Approximate values from a learned model for possibly hypothetical materials (not simulated directly)

C14H14Ni2I2N4 [C2/c, no. 15] by ML-r²SCAN with spin–orbit coupling -> hole-band spin splitting 0.0 meV
Ba2Ho2O5 [P4/mmm, no. 123] by ML-r²SCAN+U -> conduction-band effective mass along c 0.6 m_0
ScAl3 [P4/mmm, no. 123] by ML-r²SCAN -> DOS at the Fermi level 0.30 per eV per atom
K2B4O7 [P-1, no. 2] by ML-r²SCAN -> compressional wave velocity 5.7 km s⁻¹
CoNi2RhIr [P-1, no. 2] by ML-r²SCAN -> current spin polarization 7 %
HfV2SiTe8 [P4/mmm, no. 123] by ML-r²SCAN+rVV10 -> cohesive energy 3.8 eV atom⁻¹
LiNbWO6 [P-421m], (001) surface by ML-r²SCAN -> estimated forbidden gap width at the crystal surface 2.9 eV
V2GeGa3 [P4mm, no. 99] by ML-r²SCAN -> average volume per atom 15 Å³/atom